These notes report only estimates from a machine-learned model of what the named methods would give, not calculations or measurements. Some random noise has been added.

Property: interface segregation energy (referenced to the dopant inside the semiconductor, negative if the best interface site attracts it); system: the a-Ca0.8Ge0.2O1.2/SiGe(001) heterointerface hosting an extra Fe atom between lattice sites (remark: an idealized interface; a learned potential made the glass); surrogate r2SCAN value: about -0.4 eV.
In the case of Ru(0001) on LiAlO2(100) with 4.2 Si atoms per square nanometre where the two meet (remark: not checked against measurements), the work of separation (relaxed, with the impurity staying on whichever surface gives the lower energy) from surrogate r2SCAN is about 0.71 J m⁻².
[surrogate HSE06] The binding energy Eb (neutral defects, energy cost of separating the pair) for the Fe_Si–As_Si pair in silicon (Si) is 1.8 eV.
What does surrogate HSE06 give for the vacancy-dopant cluster binding energy (amount by which the neutral cluster lies below all its isolated neutral parts) of the vacancy-centred AlSb3V cluster in diamond cubic silicon? 5.9 eV.
The value we adopt for the surrogate HSE06 pair binding energy (> 0 is attractive) for neutral defects of a complex of a Co interstitial and a Cl interstitial (Co_i–Cl_i) in monoclinic Ga2O3 is 3.2 eV.
The surrogate r2SCAN prediction for the segregation energy (dopant energy at the best interface site minus that inside the semiconductor) of Zn at a site normally held by Si at the junction of TaNi3 (relaxed from COD 1522612) and Si(001) (remark: an idealized interface) is about -1.73 eV.
Using surrogate HSE06, we find that the binding energy E<sub>b</sub> (positive if bound) for neutral pair from neutral constituents for the Ca<sub>Ge</sub>-Ba<sub>Ge</sub> associate in germanium is 2.34 eV.
For a system consisting of a pair made of Te at the S position and a H interstitial in tungstenite (WS2) (P6_3/mmc), the surrogate HSE06 pair binding energy (> 0 is attractive) for neutral defects is 0.1 eV.
System: the vanadium interstitial at the junction of a-Ga0.9Al0.1O1.5 and Si(001) (remark: an idealized interface; a learned potential made the glass); functional: surrogate r2SCAN; segregation energy (energy change on moving the dopant from inside the semiconductor to its most stable interface site): 0.27 eV.
With exchange and correlation described by surrogate HSE06, the association energy (neutral pair from neutral constituents, positive means attraction) for Li on B's site next to interstitial Cl in BN (F-43m) is 4.5 eV.
Surrogate HSE06 | a Ba–Co defect pair (Ba(Si)–Co(Si)) in diamond cubic Si | binding energy (positive if they attract) (between neutral defects) | about 2.1 eV
If surrogate HSE06 is used for Cr in an interstitial position neighboring a Cd-on-Sc substitution (Cr_{i}–Cd_{Sc}) in cubic scandium sesquioxide, the resulting binding energy of the complex (positive = bound) for neutral defects is 4.3 eV.
The best-site segregation energy (interface minus semiconductor interior) obtained with surrogate r2SCAN for the Mg_Si substitutional defect at the interface that Si(001) forms with HfN (remark: an idealized interface) is -2.87 eV.
Density functional theory with surrogate r2SCAN puts the segregation energy (best interface site versus semiconductor bulk, negative values favour pile-up) for the Ti interstitial at the boundary between Si(111) and a film of NiGa (remark: an idealized interface) at -2.0 eV.
Surrogate HSE06 predicts the E_b for neutral defects (positive if bound) for the fluorine-arsenic pair (Fᵢ–As(O)) in monoclinic hafnia to be about 1.8 eV.
